Crystal  Method  Remark  W_sep [J m-2]
Ni₃Sn₄(001) grown on NaMgAs(001)  ML-r2SCAN+rVV10  this method failed a lab check  0.68
Al(100) grown on PtS₂(0001)  ML-r2SCAN+rVV10  this method failed a lab check  0.75
AgBr(100) grown on SiC₂N₄(110)  ML-r2SCAN+rVV10  this method failed a lab check  0.31
TiSi(110) grown on BaSe(100)  ML-r2SCAN+rVV10  this method failed a lab check  0.81
AgGaS₂(101) grown on YBO₃(100)  ML-r2SCAN+rVV10  this method failed a lab check  1.03
Bi₂O₂Se(101) grown on InTe(111)  ML-r2SCAN+rVV10  this method failed a lab check  0.63
LuVO₄(100) grown on ScTe(0001)  ML-r2SCAN+rVV10  this method failed a lab check  2.23
NbAs₂(201̄) grown on PbBr₂(001)  ML-r2SCAN+rVV10  this method failed a lab check  0.45
MgPSe₃(0001) grown on Mg(0001)  ML-r2SCAN+rVV10  this method failed a lab check  0.82
Cr₂AlC(0001) grown on LaN(100)  ML-r2SCAN+rVV10  this method failed a lab check  2.33
C2/m AlNbO4(20-1) on R-3 ZnGeF6(01-12)  ML-r2SCAN+rVV10  this method failed a lab check  0.39
Fm-3m Au(111) on P42/mnm RuO2(101)  ML-r2SCAN+rVV10  this method failed a lab check  1.19
HoTl(110) grown on Zr₂N₂S(0001)  ML-r2SCAN+rVV10  this method failed a lab check  1.95
C2/c PrNbO4(22-1) on Fm-3m GeTe(100), fit 2  ML-r2SCAN+rVV10  this method failed a lab check  0.66
YCu₅(0001) grown on Si₂N₂O(110)  ML-r2SCAN+rVV10  this method failed a lab check  2.30
GdAlO₃(100) grown on Ba₃V₂O₈(0001)  ML-r2SCAN+rVV10  this method failed a lab check  0.92